Surrogate-model predictions

ML-estimated HSE06 run on h-BN (space group P63/mmc), tin substituting for boron beside aluminum on the boron site finished: equilibrium binding energy at the valence band's top = 0.11 eV
ML-estimated HSE06 run on α-quartz SiO2, one F atom in an interstitial position paired with Sr on the Si sublattice at nearest-neighbour distance (remark: shallow levels aren't counted) finished: +2/+1 charge-state transition energy above the VBM = 0.28 eV
ML-estimated r2SCAN run on monoclinic ZrO2, interstitial Mn atom, q = +1 finished: migration barrier = 2.83 eV
estimated HSE06 run on Y3Al5O12, interstitial W atoms in the 0 charge state, garnet finished: migration barrier = 1.26 eV
estimated HSE06 run on α-Al2O3, As_O + V_O complex [+1] finished: migration barrier = 2.93 eV
surrogate HSE06 run on polar orthorhombic HfO2, complex of substitutional Si on the Hf sublattice and W replacing a Hf atom finished: binding energy, neutral complex from neutral partners = 0.14 eV
ML-predicted HSE06 run on wurtzite ZnO (space group P63mc), Cu_Zn-Mn_Zn complex finished: complex binding energy for total charge 0 = 0.24 eV
ML-predicted r2SCAN run on In2O3, -2 state of In-site C with an adjacent In vacancy, bixbyite finished: migration energy = 2.52 eV
ML-predicted DFT-HSE06 run on 3C-silicon carbide (space group No. 216), complex formed by Ni in an interstitial position and vanadium in an interstitial position finished: pair binding energy (positive means attraction) for Ni_i^{+} + vanadium_i^{2+} ⇌ (Ni_i–vanadium_i)^{3+} = 0 eV
estimated HSE06 run on sphalerite (ZnS), As on S's site next to interstitial H (remark: shallow levels aren't counted) finished: energy of the +1/0 transition above the valence band top = 0.1 eV
ML-predicted HSE06 run on diamond cubic Si, nearest-neighbor pair of a Fe interstitial and Lu at a Si site (remark: shallow levels aren't counted) finished: +2/+1 level relative to the VBM = 0.01 eV
ML-predicted HSE06 run on bromellite (BeO), Li occupying one Be site directly beside S substituting for O finished: reaction energy gain for Li_Be(-1) + S_O(+1) → Li_Be–S_O(0) = 1.34 eV
estimated HSE06 run on w-AlN, Mn_Al-O_N pair finished: binding energy with pair and constituents neutral = 4.12 eV
surrogate HSE06 run on SiGe, ordered as zinc blende (the real alloy is random), C replacing a Ge atom paired with a V_Ge vacancy (remark: shallow levels aren't counted) finished: transition level below conduction band (0/-1) = 0.61 eV
surrogate r2SCAN run on ZnTe (space group F-43m), +2 state of mobile interstitial Sn, zinc-blende finished: activation energy for migration = 1.05 eV
ML-predicted HSE06 run on YF3 (space group Pnma), Pd migration by the interstitial mechanism, orthorhombic, charge +3 finished: migration barrier = 2 eV
ML-HSE06 run on bulk 2H-MoS2, complex of a Ca atom occupying a Mo site and substitutional Ge on the Mo sublattice (remark: shallow levels aren't counted) finished: transition level above valence band (0/-1) = 0.25 eV
ML-estimated HSE06 run on bixbyite Sc2O3, complex of N at an O site and Se replacing an O atom (remark: shallow levels aren't counted) finished: transition level above valence band (+6/+5) = 0.49 eV
surrogate DFT-r2SCAN run on WSe2 (tungsten(IV) selenide) (space group No. 194), migration of the vanadium interstitial, bulk 2H, q=+2 finished: migration barrier = 1.33 eV
ML-HSE06 run on diamond-cubic Ge (space group Fd-3m), Ge vacancy next to interstitial Mn finished: binding energy of the complex formed via v_Ge(-2) + Mn_i(+1) → v_Ge–Mn_i(-1) = 2.66 eV
ML-HSE06 run on zinc-blende GaAs, As at a site normally held by Ga adjacent to Mo on the Ga sublattice finished: binding energy for As_Ga(0) + Mo_Ga(0) → As_Ga–Mo_Ga(0) = 0.34 eV
ML-HSE06 run on β-Si3N4 (space group P63/m), Cd on Si's site next to Si on N's site (remark: shallow levels aren't counted) finished: location of ε(+3/+2) above the valence band edge = 0.78 eV
ML-estimated HSE06 run on rutile SnO2 (space group P42/mnm), Br_O-V_O pair finished: binding energy at E_F = the valence band's top = -0.63 eV
ML-estimated HSE06 run on cuprite (Cu2O), one Mg atom in place of a host Cu atom with S substituting for O as its nearest neighbour (remark: shallow levels aren't counted) finished: 0/-1 ionization level above the VBM = 1.8 eV